Machine-learning estimates, not calculations

| crystal | theory | remark | result |
|---|---|---|---|
| Ag2O3(010) [Fdd2] on top of PbS(110) [Fm-3m] | ML-estimated r2SCAN+rVV10 | - | interface separation energy 1.49 J/m^2 |
| SiTe2(10-10) [P-3m1] on top of BeAl2O4(100) [Pnma] | ML-estimated r2SCAN+rVV10 | this method failed a lab check: work of separation | interface separation energy 0.48 J/m^2 |
| BaHI(001) [P4/nmm] on top of BaMg2Bi2(10-11) [P-3m1] | ML-estimated r2SCAN+rVV10 | - | interface separation energy 0.26 J/m^2 |
| Cu3Al(100) [Pmmn] on top of Cu2ZnGeSe4(101) [I-42m] | ML-estimated r2SCAN+rVV10 | this method failed a lab check: work of separation | interface separation energy 1.53 J/m^2 |
| Immm V3B4(001) on P63/mmc Cr2AlC(10-10) | ML-estimated r2SCAN+rVV10 | - | interface separation energy 3.72 J/m^2 |
| Fm-3m Co(100) on P6222 TaGe2(10-10) | ML-estimated r2SCAN+rVV10 | - | interface separation energy 3.74 J/m^2 |
| Fe(110) [Im-3m] on top of Pt(111) [Fm-3m] | ML-estimated r2SCAN+rVV10 | - | interface separation energy 5.06 J/m^2 |
| OsO2(101) with a Rh(001) overlayer | ML-estimated r2SCAN+rVV10 | this method has passed no lab check, and failed one on pairs that react | work of interfacial separation per unit area 3.13 J/m^2 |
| F-43m CdS(100) on R3m ZrCl2(0001) | ML-estimated r2SCAN+rVV10 | - | interface separation energy 0.27 J/m^2 |
| Na(100) [Im-3m] on top of Pt2Si3(10-10) [P63/mmc] | ML-estimated r2SCAN+rVV10 | - | interface separation energy 1.44 J/m^2 |
| Ti2AlN(0001) [P63/mmc] on top of LiC(112) [Immm] | ML-estimated r2SCAN+rVV10 | this method failed a lab check: work of separation | interface separation energy 2.85 J/m^2 |
| Pnma Pt3Ge2(100) on P-3m1 SiTe2(0001) | ML-estimated r2SCAN+rVV10 | - | interface separation energy 1.77 J/m^2 |
| KNiF3(100) [Pm-3m] on top of HfO2(001) [P42/nmc] | ML-estimated r2SCAN+rVV10 | - | interface separation energy 1.1 J/m^2 |
| R-3m PtTe(0001) on Pm-3m CuAu3(110) | ML-estimated r2SCAN+rVV10 | - | interface separation energy 1.27 J/m^2 |
| PdSi(011) with a Rh(001) overlayer | ML-estimated r2SCAN+rVV10 | this method has passed no lab check, and failed one on pairs that react | work of interfacial separation per unit area 4.15 J/m^2 |
| MoB2(10-14) [R-3m] on top of RbLaSe2(0001) [R-3m] | ML-estimated r2SCAN+rVV10 | this method failed a lab check: work of separation | interface separation energy 0.53 J/m^2 |
| Fm-3m Ag(110) on Pm-3m HoRh(111) | ML-estimated r2SCAN+rVV10 | - | interface separation energy 2.6 J/m^2 |
| Sn(110) [I41/amd] on top of YCuS2(100) [Pnma] | ML-estimated r2SCAN+rVV10 | this method failed a lab check: work of separation | interface separation energy 0.59 J/m^2 |
| ZrTe3(001) [P21/m] on top of CuAlS2(101) [I-42d] | ML-estimated r2SCAN+rVV10 | this method failed a lab check: work of separation | interface separation energy 0.31 J/m^2 |
| Ti3AlN(100) [Pm-3m] on top of LaP(100) [Fm-3m] | ML-estimated r2SCAN+rVV10 | this method failed a lab check: work of separation | interface separation energy 2.64 J/m^2 |
| B-terminated MgB2(10−14) with a Sn(100) overlayer | ML-estimated r2SCAN+rVV10 | this method has passed no lab check, and failed one on pairs that react | work of interfacial separation per unit area 1.33 J/m^2 |
| ZrNi3(10-10) [P63/mmc] on top of Sr3Ti2O7(001) [I4/mmm] | ML-estimated r2SCAN+rVV10 | this method failed a lab check: work of separation | interface separation energy 1.43 J/m^2 |
| IrO2(100) [P42/mnm] on top of AlGaAs2(112) [P-4m2] [zincblende (110)] | ML-estimated r2SCAN+rVV10 | this method failed a lab check: work of separation | interface separation energy 2.11 J/m^2 |
| ε-TaN-type TaN(10−11) with a TiAl(101) overlayer | ML-estimated r2SCAN+rVV10 | this method has passed no lab check, and failed one on pairs that react | work of interfacial separation per unit area 3.47 J/m^2 |